GaN–Mg₀.₆Ga₀.₄O₁.₂ interface | ML-r2SCAN with hybrid band edges (remark: a learned potential made the glass; this method failed a lab check) | electron barrier: 0.64 eV
iron(II) titanate (Pna2₁) | ML-r2SCAN+U (remark: without LO-TO splitting) | highest zone-center phonon frequency: 737 cm⁻¹
Ag(111)/K2NiF4-structured Sr₂TiO₄(001) interface | ML-r2SCAN+rVV10 with HSE06 band edges | electron barrier: 1.42 eV
Cu₄Au₂Zn (I4/mmm) | ML-DFT-r2SCAN | shear modulus: 37.1 GPa
B₃As₂P (Cc) | ML-HSE06+D3 | formation energy: -0.25 eV per atom
Bi₆MoO₁₂ (R3̄), Hᵢ | an ML model of the study of a defect (r2SCAN, against HSE06's band edges, with one trapped carrier's self-interaction removed) (remark: further charges may be stable) | defect's formation energy in mid-gap, under the growth that favours it: -0.03 eV
Sr₂SnSe₅ (P2₁2₁2), V_Se×, Se-rich chemical potentials | ML-r2SCAN+rVV10 | formation energy: 0.65 eV
Rb₂LaScS₄ (P2/m) | ML-DFT-r2SCAN | hole mass: 1.03 m_e
SrRu₂Te₅ (Pmn2₁), V_Te, in the growth regime where the defect forms most readily | ML-r2SCAN with HSE06 band edges (remark: further charges may be stable) | formation energy with Fermi level in mid gap: 2.14 eV
cubic TiN(100) on top of orthorhombic Sr₂PdO₃(001) | ML-r2SCAN+rVV10 with HSE06 band edges (remark: this method failed a lab check) | electron barrier: 0.38 eV
junction between In₀.₃₁₂₅Ga₀.₆₈₇₅As₀.₇₅Sb₀.₂₅ and InAlAs (In content 68.75%), pseudomorphic on GaSb(001) | ML-HSE06 + SOC (remark: this method failed a lab check) | electron barrier from the first layer into the second: 0.22 eV
MgGeO3 (C2/c), F on O's site | ML-r2SCAN with HSE06 band edges (remark: further charges may be stable) | transition level above valence band (0/-1): 3.88 eV
amorphous Nb13Ga58Zr29 | ML-r2SCAN+rVV10 (remark: a learned potential made the glass) | formation energy: -0.36 eV/atom
Na₂Cd₃S₄ (C2/c) | ML-DFT-HSE06 | estimated band gap: 2.49 eV
amorphous Zr64Ni36 oxide | ML-DFT-r2SCAN (remark: a learned potential made the glass) | static dielectric constant: 21.3
calcium phosphide (P4₂/nmc) | ML-DFT-r2SCAN | bulk modulus: 44.4 GPa